Machine-learning estimates, not calculations

According to estimated r2SCAN+rVV10, the SrNbO3 (010) [Pnma]/SrO (100) [Fm-3m] interface (remark: this method failed a lab check: work of separation) has an interface separation energy of 1.5 J m⁻².